Neural-network predictions:

We ran ML-r²SCAN+rVV10 on LaAlO3(10−10) (rhombohedral perovskite type) with a Ce(001) overlayer (remark: this method failed a lab check) and found that its interface separation energy is 1.56 J/m^2.
When ZrC(110) (rock salt type) with a Co(0001) overlayer is calculated with ML-r²SCAN+rVV10 (remark: this method failed a lab check), the interface separation energy is 4.13 J/m^2.
When SiO2(001) (α-cristobalite structure) with a NiAl(110) overlayer is calculated with ML-r²SCAN+rVV10 (remark: this method failed a lab check), the interface separation energy is 1.72 J/m^2.
We ran ML-r²SCAN+rVV10 on Al-terminated Ta2AlC(0001) (211 MAX type) with a Pt(111) overlayer (remark: this method failed a lab check) and found that its interface separation energy is 5.05 J/m^2.